# Output of a DFT surrogate for materials that may not exist (not simulated directly)

formula, symmetry, method, "constant-volume specific heat (Cv, 298 K) [kJ/(kg K)]"
NiGa2PoO6, C2/c, ML-r²SCAN+U, 0.379
tetragonal CdBeSn2As4, "I-4, no. 82", ML-r²SCAN+rVV10, 0.277
tetragonal UGeSe4, "P-42c, no. 112", ML-r²SCAN+rVV10, 0.230
orthorhombic Cu3NbS2Se2, "Cmm2, no. 35", ML-r²SCAN+rVV10, 0.363